Calculated results with some random noise added

approximate HSE run on polar orthorhombic HfO2 [Pca21], Na_i migration, +1 charge state (remark: 2 of the search's elastic bands or relaxations gave no result, which could hide a lower path) finished: migration energy barrier along the [0 0 1] direction = 2.09 eV